PrGe4P12 (Im-3) by ML-r2SCAN -> interband ε2 (1.5 eV) 7.7
Sc₂Se₅ (Cc, no. 9) by ML-r2SCAN+rVV10 -> zero point energy 28.7 meV/atom
CaSb2O6 (C2/c) by ML-r2SCAN -> distance to the next valence band 0.130 eV
Ti3SnC (Pm-3m) by ML-r2SCAN -> resistivity times mean free path 29.1 ×10⁻¹⁶ Ω m²
MgFe3O(PO4)3 (P21/m) by ML-r2SCAN+U -> vibrational free energy (298 K) 68 meV/atom
Y6PtAg5 (Cmmm) by ML-r2SCAN -> interband ε2 (1.5 eV) 7.2
La2Ag4CuSn3 (P-4m2) by ML-r2SCAN -> reflectance (450 nm) 46.0 %
Sc₄Si (P4̄2₁c, no. 114) by ML-r2SCAN -> highest plasma frequency 1.25 eV
BeCaSe₂ (Cm, no. 8) by ML-r2SCAN -> transverse sound speed 2.46 km/s
W₂Ba₃O₉ (P2₁/m, no. 11) by ML-GW (G₀W₀@r2SCAN) -> predicted least direct gap 5.16 eV
V₁₃K₆N₂Cl₆F₂₄ (P2₁2₁2, no. 18) by ML-r2SCAN+U and HSE06 -> strongest infrared line's intensity 1549 km/mol
Co₅Ti₄Sb₅ (I4̄, no. 82) by ML-r2SCAN -> elastic constant (C44) 75.5 GPa